Task: estimate the ML-DFT-HSE06 result for Se substituting for P in hexagonal ScPO<sub>4</sub> (No. 186) (remark: further charges may be stable).
Answer: trap level E<sub>t</sub> − E<sub>v</sub> (0/+) 3.80 eV

Task: estimate the ML-r2SCAN with HSE06 band edges result for Se substituting for As in tetragonal MgAs<sub>4</sub> (No. 92) (remark: further charges may be stable).
Answer: trap level E<sub>t</sub> − E<sub>v</sub> (0/+) 1.09 eV